Please note that all values here are machine-learned estimates of the indicated method's results, not actual calculations or measurements. Some random noise has been added.

Property: binding energy for neutral defects (positive means attraction); system: the Zr_i-Li_In complex in zincblende indium monophosphide (F-43m); surrogate HSE06 hybrid DFT value: about 3.11 eV.
The table lists the surrogate r2SCAN meta-GGA work of adhesion (energy per area to part the interface into relaxed surfaces, leaving the impurity where the energy is lower) for Sb(0001)/C-terminated W₂C(110) with 4.2 carbon atoms per square nanometre between film and substrate (remark: not checked against measurements) as 0.7 J/m^2.
For a complex of an interstitial Nb atom and Si-site Na in zinc-blende Si0.5Ge0.5 (ordered alloy structure), we find the surrogate HSE06 hybrid DFT complex binding energy (positive if bound) for neutral pair from neutral constituents to be about 2.3 eV.
For the binding energy for neutral pair from neutral constituents (positive means attraction) for a Ta–Ge defect pair (Ta_i–Ge_Si) in diamond cubic elemental silicon, the surrogate HSE06 hybrid DFT value is 0.20 eV.
This section concerns the ReSi/SiGe(100) interface with the C_i defect (remark: an idealized interface), whose segregation energy (best interface site versus semiconductor bulk, negative values favour pile-up) in surrogate r2SCAN meta-GGA is -1.4 eV.
Q: What is the surrogate HSE06 hybrid DFT pair binding energy (positive means attraction) for neutral pair from neutral constituents for a Ni_Si-B_Ge pair in zinc-blende Si0.5Ge0.5 (F-43m, modeled as an ordered alloy)? A: -0.1 eV.
The surrogate r2SCAN meta-GGA segregation energy (energy change on moving the dopant from inside the semiconductor to its most stable interface site) for VIr₃ on Si(111) with the titanium interstitial at the interface (remark: an idealized interface) is -2.3 eV.
Going by surrogate r²SCAN+rVV10, the work of separation (relaxed, with the impurity staying on whichever surface gives the lower energy) for the Ba(110)/N-terminated Ti₃AlN(001) stack with oxygen at an areal density of 3.7 nm^-2 between the layers (remark: this method has passed no lab check, and failed one on pairs that react) should be 1.1 J/m^2.
The E_bind (positive if bound) for neutral pair from neutral constituents obtained with surrogate HSE06 hybrid DFT for arsenic on the titanium site complexed with phosphorus on the oxygen site (As_Ti–P_O) in rutile titanium dioxide (P4_2/mnm) is 2.07 eV.
In the surrogate HSE06 hybrid DFT description of Si on Ge's site next to interstitial Zn in alpha-quartz GeO2 (P3121), the binding energy (positive if they attract) (between neutral defects) is 0.9 eV.
Surrogate HSE06 hybrid DFT predicts the cumulative binding energy for a complex of one vacancy and one In and two S on adjoining lattice sites in diamond-cubic Ge (Fd-3m) (remark: all defects neutral) to be 5.4 eV.
Applied to the complex formed when the zirconium interstitial joins the Sn4V cluster in Si-I, surrogate HSE06 hybrid DFT gives the trapping energy (energy released when the neutral cluster binds one more neutral interstitial) as about 1.1 eV.
The surrogate r2SCAN meta-GGA best-site segregation energy for an extra nickel atom between lattice sites at the interface between SrGe (relaxed from COD 2311053) and Si(110) (remark: an idealized interface) is about -1.6 eV.
Estimated segregation energy (minimum dopant energy over interface sites minus its energy within the semiconductor) for a single chromium interstitial located at the SiGe(100)/a-Al₀.₉Mg₀.₁O₁.₄₅ boundary (remark: an idealized interface; a learned potential made the glass) (surrogate r2SCAN meta-GGA): -0.02 eV.
Our surrogate r2SCAN meta-GGA estimate of the relaxed work of adhesion for the interface between Mo(110) and Ti-terminated PbTiO₃(100) containing an amount of aluminum equivalent to 3/4 ML (remark: not checked against measurements) is 1.6 J/m^2.
